Surrogate-model predictions

Compound & Space group & Case & Functional & Result \\
\hline
Al2O3 & R-3c & Te migration by the vacancy mechanism, corundum, on O's site, paired with a vacancy of O, charge +2 & ML-predicted r2SCAN & kinetic barrier to long-range diffusion 3.24 eV \\
HfO2 & Pca21 & 0 state of interstitial S atoms, polar orthorhombic & estimated r2SCAN & diffusion barrier 0.95 eV \\
BN & F-43m & interstitial palladium diffusion, zinc-blende, charge 0 & surrogate r2SCAN & migration barrier 0.98 eV \\
orthorhombic Si2N2O & - & Pd_int with charge +2 & estimated r2SCAN & activation energy for migration 0.59 eV \\
C & Fd-3m & Be interstitial [0], diamond-cubic & ML-HSE06 & migration energy 1.93 eV \\
SiC & P63mc & Si-site In with an adjacent Si vacancy with charge +3, 4H & estimated r2SCAN & diffusion barrier 5.17 eV \\
TaC & - & vacancy-assisted Ge on C sites (with V_C), rock-salt & ML-estimated r2SCAN & long-range migration barrier 4.15 eV \\
Si & Fd-3m & substitutional Co on the Si sublattice diffusing with a Si vacancy, q = +2, diamond-cubic & estimated r2SCAN & migration barrier 1.51 eV \\
In2O3 & - & +1 state of the Al interstitial, bixbyite & surrogate r2SCAN & migration barrier 1.39 eV \\
CaF2 & - & Cr on interstitial sites, q = +3, fluorite-type & ML-estimated r2SCAN & migration barrier 2.36 eV \\
GaSb & F-43m & Hf on the Ga site paired with a Ga vacancy [-2], zinc-blende & ML-predicted r2SCAN & long-range migration barrier 1.91 eV \\
zinc-blende GaP & - & +4 state of the Ru interstitial & ML-predicted r2SCAN & kinetic barrier to long-range diffusion 1.91 eV \\
YOF & - & vacancy-mediated As_Y (V_Y partner) carrying total charge -1, rhombohedral & ML-r2SCAN & rate-limiting migration barrier 3.35 eV \\
garnet Y3Al5O12 & - & Sb interstitial, q = +1 & surrogate HSE06 & hopping barrier for long-range diffusion 0.81 eV \\
ZnSe & F-43m & Fe_i in charge state +3, zinc-blende & estimated r2SCAN & energy barrier for diffusion (excluding formation) 0.68 eV \\
bixbyite Y2O3 & - & N_i carrying total charge +3 & estimated HSE06 & migration enthalpy 1.01 eV \\
AlAs & F-43m & interstitial Nb atom in charge state -1, zinc-blende & ML-HSE06 & kinetic barrier to long-range diffusion 1.83 eV \\
BeO & - & P(i)(-1), wurtzite & estimated r2SCAN & migration enthalpy 1.51 eV \\
AlN & - & Cr_i in the +2 charge state, wurtzite & ML-estimated HSE06 & migration energy 2.38 eV \\
ZrO2 & P21/c & Mn migration by the interstitial mechanism, monoclinic, charge +4 & ML-estimated r2SCAN & rate-limiting migration barrier 2.35 eV \\
HfZrO4 & Pc & interstitial Cu carrying total charge +2, ordered ferroelectric & ML-predicted r2SCAN & migration enthalpy 1.98 eV \\
ZnS & - & mobile interstitial Hf, q = +2, zinc-blende & ML-predicted r2SCAN & migration barrier 1.35 eV \\
Sc2O3 & Ia-3 & W_int(+2), bixbyite & ML-r2SCAN & migration enthalpy 2.33 eV \\
GaN & P63mc & Lu substituting Ga and migrating via a Ga vacancy in the -3 charge state, wurtzite & ML-estimated HSE06 & rate-limiting migration barrier 2.48 eV \\
anatase TiO2 & - & Ta in interstitial configuration, q = +3 & ML-estimated r2SCAN & diffusion barrier 1.77 eV \\
zinc-blende ZnTe & - & N interstitial [+1] & ML-HSE06 & diffusion barrier 1.02 eV \\
bulk 2H-tungsten(IV) sulfide & - & vanadium hopping between interstitial positions, charge state +3 & surrogate hybrid DFT (HSE06) & migration barrier 1.32 eV \\
Cu2O & Pn-3m & vanadium migration by the interstitial mechanism, cuprite, charge +4 & ML-estimated HSE06 & migration barrier 0.88 eV \\
LiTaO3 & - & interstitial Fe atoms, q = +2, rhombohedral & estimated HSE06 & energy barrier for diffusion (excluding formation) 1.64 eV \\
Ga2O3 & - & diffusing P interstitials with charge -1, β-phase & surrogate r2SCAN & rate-limiting migration barrier 1.09 eV \\
YF3 & - & +2 state of diffusing Ca interstitials, orthorhombic & ML-estimated r2SCAN & migration barrier 1.53 eV \\
bulk 2H-MoS2 & - & interstitially diffusing Nb carrying total charge +5 & estimated HSE06 & energy barrier for diffusion (excluding formation) 1.64 eV \\